Estimated by a model fitted to DFT

With ML-r²SCAN+rVV10, we obtain for tungsten diselenide (0001) with a FeAl6 (100) overlayer (remark: this method failed a lab check: work of separation) an interfacial work of separation of 0.52 J/m².

Calculations on LiTl (100) with a copper monotelluride (001) overlayer with ML-r²SCAN+rVV10 yield an interfacial work of separation of 1.06 J/m².

With ML-r²SCAN+rVV10, we obtain for R-3m KSmS2(10-11) on Fm-3m MgO(100) an interfacial work of separation of 0.27 J/m².

Calculations on silver (001) on titanium monosilicide (210) with ML-r²SCAN+rVV10 (remark: this method has passed no lab check, and failed one on pairs that react) yield an interfacial work of separation of 2.12 J/m².

With ML-r²SCAN+rVV10, we obtain for P-6m2 InSe(0001) on P4/nmm SrHCl(001) an interfacial work of separation of 0.18 J/m².

Calculations on niobium (110) on tantalum(V) nitride (110) with ML-r²SCAN+rVV10 (remark: this method failed its lab check) yield an interfacial work of separation of 2.96 J/m².

Calculations on Pb(001) on SnO2(110) (rutile structure) with ML-r²SCAN+rVV10 (remark: this method failed a lab check: a work of adhesion's change between two substrates) yield an interfacial work of separation of 0.98 J/m².

Calculations on RbLaO2 (10-14) with a LaPt2 (110) overlayer with ML-r²SCAN+rVV10 (remark: this method failed a lab check: work of separation) yield an interfacial work of separation of 1.04 J/m².

Calculations on P6422 TaSi2(0001) on R-3m KSmS2(10-14) with ML-r²SCAN+rVV10 (remark: this method failed a lab check: work of separation) yield an interfacial work of separation of 1.15 J/m².

Calculations on thallium (0001) on titanium monosilicide (001) with ML-r²SCAN+rVV10 (remark: this method has passed no lab check, and failed one on pairs that react) yield an interfacial work of separation of 1.32 J/m².

Calculations on IrGe (001) with a Nb6C5 (11-1) overlayer with ML-r²SCAN+rVV10 yield an interfacial work of separation of 3.47 J/m².

With ML-r²SCAN+rVV10, we obtain for platinum (110) with a Ru5Si3 (110) overlayer an interfacial work of separation of 5.15 J/m².